Machine-learning estimates, not calculations

tetragonal Ta2Ni(211)/rhombohedral Ni3C(11-23) interface by surrogate r2SCAN+rVV10 -> work of interfacial separation 5.86 J m-2
cubic Mo3Ge(110)/cubic ScNi2(110) interface by surrogate r2SCAN+rVV10 -> work of interfacial separation 5.84 J m-2
Pnma YFeO3(110) on Pnma YScO3(110) by surrogate r2SCAN+rVV10 -> work of interfacial separation 4.08 J m-2
cubic Nb(100)/tetragonal Zr5Te4(100) interface by surrogate r2SCAN+rVV10 -> work of interfacial separation 1.89 J m-2
Im-3m Mo(100) on Pm-3m YZn(100) by surrogate r2SCAN+rVV10 -> work of interfacial separation 3.77 J m-2
hexagonal ScB2(10-11)/monoclinic Ir4Si5(001) interface by surrogate r2SCAN+rVV10 -> work of interfacial separation 3.18 J m-2
Pna21 MgSiN2(010) on Immm Li2PdO2(001) by surrogate r2SCAN+rVV10 -> work of interfacial separation 1.03 J m-2
orthorhombic V3B4(001)/cubic ZrIr3(110) interface by surrogate r2SCAN+rVV10 -> work of interfacial separation 5.32 J m-2
Pnma LaInO3(001) on Fd-3m ZnGa2O4(110) by surrogate r2SCAN+rVV10 -> work of interfacial separation 2.43 J m-2
orthorhombic ZrSi(111)/tetragonal CaWO4(001) interface by surrogate r2SCAN+rVV10 (remark: this method failed a lab check: work of separation) -> work of interfacial separation 0.96 J m-2
P42/mnm RuO2(100) on Fm-3m TaC(100) by surrogate r2SCAN+rVV10 -> work of interfacial separation 2.25 J m-2
P63/mmc CuS(0001) on P63/mmc Be(10-10) by surrogate r2SCAN+rVV10 -> work of interfacial separation 2.04 J m-2
Pm-3m HoTl(110) on R-3m Y2C(0001) by surrogate r2SCAN+rVV10 -> work of interfacial separation 2.02 J m-2
Fm-3m Rh2P(100) on Fm-3m LiF(100) by surrogate r2SCAN+rVV10 (remark: this method failed a lab check: work of separation) -> work of interfacial separation 1.1 J m-2
hexagonal Ti2AlC(0001)/tetragonal CaWO4(101) interface by surrogate r2SCAN+rVV10 (remark: this method failed a lab check: work of separation) -> work of interfacial separation 1.77 J m-2
I-42d MgGeP2(110) on Fm-3m Mg2Si(110) by surrogate r2SCAN+rVV10 -> work of interfacial separation 1.33 J m-2
P3221 SiO2(10-10) on Ima2 Ca2Ga2O5(010) by surrogate r2SCAN+rVV10 -> work of interfacial separation 2.81 J m-2
hexagonal NiAs(10-10)/hexagonal MoTe2(0001) interface by surrogate r2SCAN+rVV10 (remark: this method failed a lab check: work of separation) -> work of interfacial separation 0.38 J m-2
Ga(010) on Mo5Si3(101) (W5Si3 structure) by surrogate r2SCAN+rVV10 (remark: this method has passed no lab check, and failed one on pairs that react) -> work of separation (WoS) 2.98 J m-2
cubic Rh(111)/cubic FeCo(110) interface by surrogate r2SCAN+rVV10 -> work of interfacial separation 5.18 J m-2
orthorhombic CoGe2(110)/orthorhombic Sb2Se3(100) interface by surrogate r2SCAN+rVV10 (remark: this method failed a lab check: work of separation) -> work of interfacial separation 1.01 J m-2
monoclinic GeS2(001)/monoclinic Ag2ZnSiS4(010) interface by surrogate r2SCAN+rVV10 -> work of interfacial separation 0.23 J m-2
I4/mcm V5Si3(110) on Fm-3m Al(111) by surrogate r2SCAN+rVV10 -> work of interfacial separation 3.28 J m-2
Pm-3m HfIr3(111) on Pm-3m ZrIr3(100) by surrogate r2SCAN+rVV10 -> work of interfacial separation 5.27 J m-2